Machine-learning estimates, not calculations

Crystal	Space group	System	Method	Remark	Result
rutile SnO2	P42/mnm	nearest-neighbour pair of In occupying one Sn site and the Be_Sn substitutional defect	ML-estimated HSE06	shallow levels aren't counted	depth of the -2/-3 level below the CBM 0.78 eV
monoclinic HfO2	P21/c	C on O's site next to interstitial vanadium (V, which isn't a vacancy)	surrogate HSE06 hybrid DFT	shallow levels aren't counted	transition level below conduction band (+5/+3) 3.7 eV
quartz (SiO2)	P3221	B on Si's site next to interstitial Cu	ML-predicted HSE06	shallow levels aren't counted	CBM-referenced depth of ε(0/-2) 0.92 eV
corundum (Al2O3)	-	substitutional carbon on the aluminum sublattice next to interstitial manganese	ML-HSE06	shallow levels aren't counted	distance of the +5/+4 level below the conduction band 7.89 eV